## a-HfLaON (27.5 at.% Hf, 9.2 at.% La, 52.6 at.% O and 10.8 at.% N)
ML-r²SCAN results
remark: a learned potential made the glass
static dielectric constant: 22.3